Estimates, from a fitted model

For each compound: ML-estimated specific electrical resistance [μΩ cm]; ML-estimated heat conductivity [W/m·K]; ML-estimated Debye temperature [K]; ML-estimated bulk modulus K [GPa]
Ni2Ge3 23.9, 34, 354, 135
PtSi3Yb 59, 16, 327, 125
Au1.55K0.45 16.4, 46, 162, 67
LiYCu2As0.05P1.95 59, 2.6, 397, 88
IrSi2 24.3, 44, 307, 203
Ce2.85Pr0.15InO0.87 73, 6.2, 213, 66